Machine-learning estimates, not calculations

formula, theory, remark, result
LuS(100)/Ba₂ZrO₄(001) stack, ML-r2SCAN+rVV10, this method failed a lab check: work of separation, work of separation per unit area 0.64 J m-2
Co₂MnSn(111)/YI₃(0001) stack, ML-r2SCAN+rVV10, this method failed a lab check: work of separation, work of separation per unit area 0.74 J m-2
Pb(111) in contact with WO₃(001), ML-r2SCAN+rVV10, this method failed a lab check: a work of adhesion's change between two substrates, interface separation energy 0.56 J m-2
InTe(100)/Mo₂N(101) stack, ML-r2SCAN+rVV10, -, work of separation per unit area 2.64 J m-2